monoclinic NaZnH$_{3}$ (P2$_{1}$/c, monoclinic) by ML-r2SCAN -> m$_{h}$ 1.42 m₀
monoclinic MgNb$_{5}$V$_{6}$CrO$_{22}$ (P2$_{1}$, monoclinic) by ML-r²SCAN+U -> m$_{h}$ 14.6 m₀
monoclinic Ca$_{3}$Nb$_{2}$V$_{2}$O$_{11}$ (Cm, monoclinic) by ML-r²SCAN+U -> m$_{h}$ 6.5 m₀
monoclinic Rb$_{4}$LaMnP$_{4}$S$_{14}$ (C2/c, monoclinic) by ML-r²SCAN+rVV10 -> m$_{h}$ 7.0 m₀
monoclinic NaH$_{5}$P$_{2}$O$_{6}$ (Cc, monoclinic) by ML-r2SCAN -> m$_{h}$ 9.2 m₀
orthorhombic RbH$_{2}$SeBr (Pmma, orthorhombic) by ML-r²SCAN+rVV10 -> m$_{h}$ 1.55 m₀
monoclinic NaPbFeOF$_{6}$ (C2/m, monoclinic) by ML-r²SCAN+U -> m$_{h}$ 5.5 m₀
monoclinic K$_{6}$PoO$_{2}$ (C2/m, monoclinic) by ML-r²SCAN+rVV10 -> m$_{h}$ 5.3 m₀
RbMnBrCl2 (R-3m) by ML-r²SCAN+U+rVV10 -> m$_{h}$ 3.6 m₀
tetragonal PrOF (P4/nmm, tetragonal) by ML-r2SCAN -> m$_{h}$ 2.19 m₀
monoclinic Na$_{2}$Tl$_{2}$P$_{2}$Te$_{6}$ (C2/m, monoclinic) by ML-r²SCAN+rVV10 -> m$_{h}$ 0.74 m₀
NaBaMnO4 (P2/m) by ML-r²SCAN+U -> m$_{h}$ 5.1 m₀
orthorhombic MgSiN$_{2}$ (Pna2$_{1}$, orthorhombic) by ML-r2SCAN -> m$_{h}$ 1.61 m₀
Sr2Si3W2O16 (P321) by ML-r2SCAN -> m$_{h}$ 7.4 m₀
monoclinic RbTlSiTe$_{2}$S (C2/m, monoclinic) by ML-r²SCAN+rVV10 -> m$_{h}$ 0.91 m₀
YCuW2O8 (P-1) by ML-r2SCAN -> m$_{h}$ 3.8 m₀
triclinic C$_{14}$H$_{18}$Br$_{2}$N$_{2}$S$_{2}$ (P$\bar{1}$, triclinic) by ML-r²SCAN+rVV10 -> m$_{h}$ 6.0 m₀
orthorhombic Ba$_{9}$In$_{6}$Si$_{2}$As$_{14}$ (Fmm2, orthorhombic) by ML-r²SCAN+rVV10 -> m$_{h}$ 1.36 m₀
trigonal Y$_{2}$Sb$_{4}$O$_{9}$ (P$\bar{3}$c1, trigonal) by ML-r2SCAN -> m$_{h}$ 1.39 m₀
cubic LiAl$_{5}$Se$_{8}$ (F$\bar{4}$3m, cubic) by ML-r2SCAN -> m$_{h}$ 1.03 m₀
orthorhombic Na$_{2}$PtO$_{3}$ (Fddd, orthorhombic) by ML-r2SCAN -> m$_{h}$ 3.19 m₀
monoclinic Gd$_{3}$OSF$_{5}$ (Pm, monoclinic) by ML-r2SCAN -> m$_{h}$ 2.26 m₀
orthorhombic GaSiO$_{2}$(AsO$_{4}$) (P2$_{1}$2$_{1}$2$_{1}$, orthorhombic) by ML-r²SCAN+rVV10, averaged at 300 K -> average effective mass of holes 14.3 m₀
monoclinic Ca$_{2}$MnO$_{3}$(PO$_{4}$) (Cm, monoclinic) by ML-r²SCAN+U -> m$_{h}$ 7.6 m₀
orthorhombic Zn$_{2}$HfO$_{4}$ (Pnma, orthorhombic) by an ML model of a calculation of effective masses (r²SCAN on HSE06's structure, without spin-orbit coupling) -> average effective mass of holes 2.18 m₀
tetragonal CaSc$_{2}$S$_{4}$ (P4/n, tetragonal) by ML-r²SCAN+rVV10, averaged at 300 K -> average effective mass of holes 0.80 m₀
Sr2NdNbO6 (P6422) by ML-r2SCAN -> m$_{h}$ 3.9 m₀
orthorhombic MgRuO$_{3}$ (Pmmn, orthorhombic) by ML-HSE06 -> m$_{h}$ 1.82 m₀
monoclinic NaAlGa$_{2}$Hg$_{3}$Se$_{8}$ (C2/c, monoclinic) by ML-r²SCAN+rVV10 -> m$_{h}$ 1.21 m₀
Li8LaSc7Te2Se14 (Cc) by ML-r2SCAN -> m$_{h}$ 0.60 m₀
orthorhombic KV$_{2}$Ag$_{11}$S$_{8}$F$_{6}$ (Imma, orthorhombic) by ML-r2SCAN -> m$_{h}$ 1.01 m₀
trigonal Ca$_{4}$MgSnBr$_{12}$ (P$\bar{3}$1m, trigonal) by ML-r²SCAN+rVV10 -> m$_{h}$ 2.11 m₀